This document contains no calculations or measurements, only machine-learned estimates of what each named method would give. Some random noise has been added.

With the ML-estimated HSE06 functional, the pair binding energy (neutral charge states, negative if unbound) for Sc2O3 (Ia-3) with the Se-on-O substitution sitting right next to one Cl atom in place of a host O atom works out to -0.04 eV.
With exchange and correlation described by ML-estimated HSE06, the pairing energy (isolated neutral defects minus neutral pair, positive if bound) for the Mn_i defect next to interstitial Zr in BAs is 0.83 eV.
Note on the nearest-neighbour configuration of an empty Ti lattice site and N substituting for O in tetragonal SrTiO3: defect binding energy (pair and separate parts all uncharged, positive means bound) with ML-estimated HSE06 is 2.35 eV.
For C substituting for As as a nearest neighbour of interstitial H in AlAs, we find the ML-estimated HSE06 neutral complex binding energy to be 2.7 eV.
For a system consisting of H on the N sublattice and Sn at a site normally held by Ga in adjacent positions in the GaN (P63mc) lattice, the ML-estimated HSE06 pairing energy (isolated neutral defects minus neutral pair, positive if bound) is 1.9 eV.
For the nearest-neighbour configuration of B substituting for Si and S at a site normally held by C in 4H-SiC (remark: all defects neutral), ML-estimated HSE06 gives the binding energy as about 4.99 eV.
In the case of the 1NN complex of one Cl atom in place of a host O atom with S on the O sublattice in wurtzite BeO (remark: all defects neutral), the binding energy from ML-estimated HSE06 is 0.0 eV.
For a single vanadium adatom and the Cl_Se substitutional defect on neighbouring sites in monolayer MoSe2, the ML-estimated HSE06 neutral-state binding energy is 2.4 eV.
Q: What is the ML-estimated HSE06 neutral-state binding energy for a pair of adjacent defects in Hf0.5Zr0.5O2 in hafnia's polar orthorhombic form, with Hf and Zr in alternate (001) planes comprising the Sb_Hf substitutional defect and interstitial S? A: about 3.3 eV.
[ML-estimated HSE06] The binding energy (drop in energy from two distant neutral defects to one neutral pair) for Se substituting for O and the O_i defect side by side in In2O3 (Ia-3) is about 0.8 eV.
For the binding energy (drop in energy from two distant neutral defects to one neutral pair) for a defect pair in bulk 2H-WS2 with an interstitial O atom next to Te substituting for S, the ML-estimated HSE06 value is -0.33 eV.
Q: What is the ML-estimated HSE06 defect-pair binding energy for F on the Se sublattice next to a single Zr interstitial in zinc-blende ZnSe (remark: all defects neutral)? A: 1.3 eV.
Note that the ML-estimated HSE06 pair stabilization energy (energy saved by combining two neutral defects into a neutral complex) for one Br atom in place of a host Te atom as a nearest neighbour of one Re atom in place of a host Cd atom in zinc-blende CdTe is about -0.4 eV.
Density functional theory with ML-estimated HSE06 puts the association energy (energy released on pairing, with all species neutral) for C at an interstitial site and the F-on-N substitution in adjacent positions in the cubic BN lattice at 2.32 eV.
As for a complex of interstitial Fe and substitutional As on the O site at nearest-neighbour separation in HfZrO4 (remark: all defects neutral), the defect-defect binding energy with ML-estimated HSE06 comes out at about 3.1 eV.
In the ML-estimated HSE06 description of Cu occupying one La site and the O vacancy on neighbouring sites in hexagonal La2O3 (remark: all defects neutral), the pairwise binding energy is 5.3 eV.
Here the binding energy (drop in energy from two distant neutral defects to one neutral pair) for the V_O defect and a single Cr interstitial side by side in HfO2 (P21/c) is given by ML-estimated HSE06 as 1.4 eV.
